Formula & Space group & System & Method & Remark & Result \\
\hline
MoNi$_3$–AlSb (110) interface & - & - & ML-DFT (r2SCAN) & - & interface energy E$_{int}$ 0.5 J/m^2 \\
LaAu$_4$GeP$_2$ & P4/nmm & gold–germanium anti-site defect pair, charge: 0 & ML-DFT (r2SCAN) & - & antisite pair formation energy (nearby sites) 0.6 eV \\
bilayer of WNCl$_3$ & - & - & ML-r2SCAN+rVV10 & this method failed a lab check & work of separation W$_{sep}$ 0.18 J/m^2 \\
HgCdSe$_2$ (mercury cadmium selenide) & P$\bar{4}$m2 & - & ML-r2SCAN+rVV10 & - & average electron effective mass 0.05 mₑ \\
TiIr$_3$–ZnSe (001) interface & - & - & ML-DFT (r2SCAN) & - & interface energy E$_{int}$ 1.0 J/m^2 \\
Fm-3m CaF2(111) on P-3m1 SrMg2As2(0001), fit 2 & - & - & ML-r2SCAN+rVV10 & this method failed a lab check & W$_{sep}$ 0.6 J/m^2 \\
vanadium(II) selenide(10$\bar{1}$3) slab & P6$_3$/mmc & from the bulk band edges & ML-DFT (r2SCAN) & - & E$_{vac}$ − E$_{VBM}$ 4.6 eV \\
intermetallic NaHg$_5$(121) slab & Immm & - & ML-DFT (r2SCAN) & - & workfunction 3.7 eV \\